iridium trifluoride (10-14) on BaMg2Bi2(10-11) by ML-r2SCAN+rVV10 (remark: this method failed a lab check) -> work of separation 2.6 J/m2
Cu3Au(100) on titanium disilicide (111) [Fddd] by ML-r2SCAN+rVV10 (remark: this method failed a lab check) -> work of separation 3.1 J/m2
P42/ncm AuBr(001) on P-43n Ag3AsO4(100) by ML-r2SCAN+rVV10 (remark: this method failed a lab check) -> work of separation 0.4 J/m2
LuMg(100) on Nb5N6(0001) by ML-r2SCAN+rVV10 (remark: this method failed a lab check) -> work of separation 3.6 J/m2
I4/mmm NbGa3(001) on P63/m Si3N4(10-10), fit 2 by ML-r2SCAN+rVV10 (remark: this method failed a lab check) -> work of separation 2.4 J/m2
calcium sulfide (100) on lead selenide (100) by ML-r2SCAN+rVV10 (remark: this method failed a lab check) -> work of separation 0.6 J/m2
F-43m CdS(110) on P4/nmm CaHBr(001) by ML-r2SCAN+rVV10 (remark: this method failed a lab check) -> work of separation 0.2 J/m2
P4/mmm TiAlN2(001) [rock salt (100)] on P4/nmm NaMgAs(001) by ML-r2SCAN+rVV10 (remark: this method failed a lab check) -> work of separation 0.6 J/m2
tungsten ditelluride (001) on strontium hydride (100) by ML-r2SCAN+rVV10 (remark: this method failed a lab check) -> work of separation 0.3 J/m2
barium hexafluorotitanate (01-12) on gallium phosphate (10-10) by ML-r2SCAN+rVV10 (remark: this method failed a lab check) -> work of separation 0.7 J/m2
magnesium molybdate (110) on Co2MnSi(110) by ML-r2SCAN+rVV10 (remark: this method failed a lab check) -> work of separation 1.0 J/m2
lutetium(10-10) on nickel monoboride (010) by ML-r2SCAN+rVV10 (remark: this method failed a lab check) -> work of separation 3.6 J/m2
lanthanum lutetium oxide (100) on monoclinic gallium oxide (100) by ML-r2SCAN+rVV10 (remark: this method failed a lab check) -> work of separation 1.3 J/m2
trititanium aluminide (10-10) on Sr3P4(110) by ML-r2SCAN+rVV10 (remark: this method failed a lab check) -> work of separation 2.5 J/m2
cesium zirconium chloride (110) on NdGa2(10-11) by ML-r2SCAN+rVV10 (remark: this method failed a lab check) -> work of separation 0.5 J/m2
silver indium sulfide (101) on tin dioxide (100) by ML-r2SCAN+rVV10 (remark: this method failed a lab check) -> work of separation 0.7 J/m2
Fd-3m HfW2(100) on Fm-3m Ir2P(100) by ML-r2SCAN+rVV10 (remark: this method failed a lab check) -> work of separation 6.4 J/m2
Zr3GeO8(001) on silicon(110), lattice match 3 by ML-r2SCAN+rVV10 (remark: this method failed a lab check) -> work of separation 1.7 J/m2
Cmcm Pd3S(001) on I4/mmm Ba4As2O(001) by ML-r2SCAN+rVV10 (remark: this method failed a lab check) -> work of separation 1.7 J/m2
P213 RhSi(100) on P42/nmc ZrO2(001) by ML-r2SCAN+rVV10 (remark: this method failed a lab check) -> work of separation 1.1 J/m2
BaNbO3(100) on copper antimony disulfide (001) by ML-r2SCAN+rVV10 (remark: this method failed a lab check) -> work of separation 1.3 J/m2
Pnnm Bi2O2S(110) on Pmc21 ScAlN2(100) [wurtzite (11-20)] by ML-r2SCAN+rVV10 (remark: this method failed a lab check) -> work of separation 1.3 J/m2
silver gallium selenide (101) on strontium peroxide (001) by ML-r2SCAN+rVV10 (remark: this method failed a lab check) -> work of separation 0.4 J/m2
boron arsenide (111)B on hexagonal cobalt(0001) by ML-r2SCAN+rVV10 (remark: this method failed a lab check) -> work of separation 3.1 J/m2
P-6m2 TaN(11-20) on R-3m NaTmS2(10-14) by ML-r2SCAN+rVV10 (remark: this method failed a lab check) -> work of separation 1.6 J/m2
gallium phosphide (110) on cubic cadmium selenide (100) by ML-r2SCAN+rVV10 (remark: this method failed a lab check) -> work of separation 0.6 J/m2
trigonal lanthanum oxide (0001) on zinc metasilicate (110) by ML-r2SCAN+rVV10 (remark: this method failed a lab check) -> work of separation 1.4 J/m2
silicon(100) on KSmS2(10-14) by ML-r2SCAN+rVV10 (remark: this method failed a lab check) -> work of separation 0.9 J/m2
I4/mmm NbPd3(001) on Fdd2 Sr3As4(110) by ML-r2SCAN+rVV10 (remark: this method failed a lab check) -> work of separation 2.3 J/m2
nickel fluoride (101) on Sb2Te(0001) by ML-r2SCAN+rVV10 (remark: this method failed a lab check) -> work of separation 0.4 J/m2
hafnium trisulfide (001) on barium zirconate (110) by ML-r2SCAN+rVV10 (remark: this method failed a lab check) -> work of separation 0.4 J/m2
potassium chloride (100) on barium orthostannate (001) by ML-r2SCAN+rVV10 (remark: this method failed a lab check) -> work of separation 0.4 J/m2